Zn₁₃TeO₁₂ in R-3, (4-1-32) surface | ML-r2SCAN+rVV10 | ionization potential: 5.39 eV